SrF₂(111) with a Cd(0001) overlayer by ML-r2SCAN+rVV10 (remark: this method failed a lab check) → work of separation 0.35 J/m²
ZnTiO₃(101̄4) with a Cu₃Au(111) overlayer by ML-r2SCAN+rVV10 (remark: this method failed a lab check) → work of separation 0.98 J/m²
corundum-type In₂O₃(0001) with a Ca(111) overlayer by ML-r2SCAN+rVV10 (remark: this method failed a lab check) → work of separation 3.02 J/m²
MgTiO₃(101̄4) with an In(101) overlayer by ML-r2SCAN+rVV10 (remark: this method failed a lab check) → work of separation 0.51 J/m²
Ta₂O₅(110) with a Rh(001) overlayer by ML-r2SCAN+rVV10 (remark: this method failed a lab check) → work of separation 1.50 J/m²
CuPd(110) on Al-ended Ta2AlC(0001) (211 MAX structure) by ML-r2SCAN+rVV10 (remark: this method failed a lab check) → work of separation 4.13 J/m²
ZrC(001) with a Zn(0001) overlayer by ML-r2SCAN+rVV10 (remark: this method failed a lab check) → work of separation 1.71 J/m²
HfSi(210) with a Cr(110) overlayer by ML-r2SCAN+rVV10 (remark: this method failed a lab check) → work of separation 3.60 J/m²
ReO₃(110) with a Cu₃Au(111) overlayer by ML-r2SCAN+rVV10 (remark: this method failed a lab check) → work of separation 0.79 J/m²
Os(0001) on CaTiO3(100) (orthorhombic perovskite structure) by ML-r2SCAN+rVV10 (remark: this method failed a lab check) → work of separation 1.32 J/m²
Ta₂O₅(100) with a K(110) overlayer by ML-r2SCAN+rVV10 (remark: this method failed a lab check) → work of separation 0.80 J/m²
Mo₅Si₃(101) with an Au(111) overlayer by ML-r2SCAN+rVV10 (remark: this method failed a lab check) → work of separation 2.91 J/m²
MoO₂(1̄01) with a NiAl(110) overlayer by ML-r2SCAN+rVV10 (remark: this method failed a lab check) → work of separation 1.43 J/m²
Ta(110) on C-ended W2C(110) (ζ-Fe2N structure) by ML-r2SCAN+rVV10 (remark: this method failed a lab check) → work of separation 4.68 J/m²
YAlO₃(001) with a Sn(100) overlayer by ML-r2SCAN+rVV10 (remark: this method failed a lab check) → work of separation 0.76 J/m²
RuAl(110) on Nb2O5(100) (B-type pentoxide structure) by ML-r2SCAN+rVV10 (remark: this method failed a lab check) → work of separation 1.46 J/m²
α-cristobalite-type SiO₂(111) with a NiAl(110) overlayer by ML-r2SCAN+rVV10 (remark: this method failed a lab check) → work of separation 0.66 J/m²
Y₂Si₂O₇(110) with an Ag(001) overlayer by ML-r2SCAN+rVV10 (remark: this method failed a lab check) → work of separation 0.72 J/m²
Cr(110) on TiSi-ended Ti5Si3(0001) (Mn5Si3 structure) by ML-r2SCAN+rVV10 (remark: this method failed a lab check) → work of separation 3.74 J/m²
CaF₂(111) with a Cr(110) overlayer by ML-r2SCAN+rVV10 (remark: this method failed a lab check) → work of separation 0.59 J/m²
V₂C(110) with an Al₃Sc(111) overlayer by ML-r2SCAN+rVV10 (remark: this method failed a lab check) → work of separation 3.50 J/m²
Al3Sc(111) on Ta-ended Ta2B(001) (CuAl2 structure) by ML-r2SCAN+rVV10 (remark: this method failed a lab check) → work of separation 3.76 J/m²
Au(111) on Li2O(111) (antifluorite structure) by ML-r2SCAN+rVV10 (remark: this method failed a lab check) → work of separation 0.67 J/m²
VB(101) with a Pb(001) overlayer by ML-r2SCAN+rVV10 (remark: this method failed a lab check) → work of separation 1.75 J/m²
CuZn(110) on LaAlO3(10−10) (rhombohedral perovskite structure) by ML-r2SCAN+rVV10 (remark: this method failed a lab check) → work of separation 0.81 J/m²
Ti-terminated Ti₅Si₃(0001) with a Ru(0001) overlayer by ML-r2SCAN+rVV10 (remark: this method failed a lab check) → work of separation 4.52 J/m²
Li(110) on OsB2(110) (ruthenium diboride structure) by ML-r2SCAN+rVV10 (remark: this method failed a lab check) → work of separation 2.85 J/m²
corundum-type Ga₂O₃(112̄0) with a Sr(111) overlayer by ML-r2SCAN+rVV10 (remark: this method failed a lab check) → work of separation 2.17 J/m²
WC-terminated W₂C(110) with a Re(0001) overlayer by ML-r2SCAN+rVV10 (remark: this method failed a lab check) → work of separation 5.07 J/m²
RhSi(110) with a Pt(111) overlayer by ML-r2SCAN+rVV10 (remark: this method failed a lab check) → work of separation 3.79 J/m²
Co(0001) on MoO2(−101) (tugarinovite structure) by ML-r2SCAN+rVV10 (remark: this method failed a lab check) → work of separation 1.87 J/m²
LiNbO₃(112̄0) with a Mo(110) overlayer by ML-r2SCAN+rVV10 (remark: this method failed a lab check) → work of separation 2.13 J/m²